Properties predicted by machine learning for materials that may not exist:

When ScFeB4 in Cmmm is calculated with ML-r2SCAN, the density of states at the Fermi level with spin-orbit coupling is 0.19 per eV per atom.